Estimates, from a fitted model

ML-estimated band-gap energy [electron volts]
Ga0.6B0.4N 4.36
BaLaInO4 4.04
RbCrSe2 1.40
Zn0.2Ga0.8Sb0.71Te0.29 0.95
K2HfAgSe4 1.89
La2Sb2TaS9 1.62
Ge0.85Si0.15O2 5.30
I6Te4Se 1.26